| Compound | Space group | Method | Estimated band gap [eV] |
|---|---|---|---|
| CdGaCoSiO6 | P2/c | ML-hybrid DFT (HSE06) | 3.71 |
| C₁₄H₁₀O₁₀ | No. 54 | ML-hybrid DFT (HSE06) | 3.66 |
| Y₆GeTe₅ | No. 12 | ML-hybrid DFT (HSE06) | 0.00 |
| Nb3VTe8 | P63/mmc | ML-HSE06 with spin-orbit coupling | 0.00 |
| CdCrGeO₆ | No. 102 | ML-hybrid DFT (HSE06) | 1.33 |
| NaMgIrH₆ | No. 129 | ML-hybrid DFT (HSE06) | 4.49 |
| Rb₃AgO(AsO₃)F | No. 5 | ML-hybrid DFT (HSE06) | 3.62 |
| Mg₃SiO₄F₂ | No. 11 | ML-hybrid DFT (HSE06) | 6.67 |
| Rb4MoS5 | P21 | ML-evGW0 | 1.99 |
| Y₃CO | No. 12 | ML-hybrid DFT (HSE06) | 0.00 |
| BaSr3Li24Cl32 | I-4m2 | ML-hybrid DFT (HSE06) | 6.91 |
| (H₃As)Sn₂As₂Br₃·5H₂O | No. 2 | ML-hybrid DFT (HSE06) | 2.09 |
| SrTiTaIr₂ | No. 119 | ML-hybrid DFT (HSE06) | 0.00 |
| barium platinate (BaPtO₃) | No. 62 | ML-hybrid DFT (HSE06) | 3.19 |
| RbK₃As₂O₅ | No. 8 | ML-hybrid DFT (HSE06) | 4.63 |
| Tl₂F₃ | No. 12 | ML-hybrid DFT (HSE06) | 3.00 |